Calculated results with some random noise added

Ta replacing Hf next to Sc replacing Hf in ordered Hf₀.₅Zr₀.₅O₂ [Pc, monoclinic] (ordered arrangement of the alloy atoms) was studied in approximate HSE, where its charge-state transition level (-/0) referenced to the VBM equals 4.8 eV.